ML estimates for real and hypothetical materials (not simulated directly):

Dy2HfO5 (space group P-1) was studied in ML-r2SCAN (remark: without LO-TO splitting), where its highest zone-center phonon frequency equals 743 cm-1.
Within ML-r2SCAN+rVV10, Cu2ZnBeTe4 (space group #121) (remark: without LO-TO splitting) is found to have a highest zone-center phonon frequency of 406 cm-1.
Within ML-r2SCAN, HfCuAsO4 (space group #2) (remark: without LO-TO splitting) is found to have a highest zone-center phonon frequency of 820 cm-1.
CaAg5Bi3Te8 (space group #21) was studied in ML-r2SCAN+rVV10 (remark: without LO-TO splitting), where its highest zone-center phonon frequency equals 173 cm-1.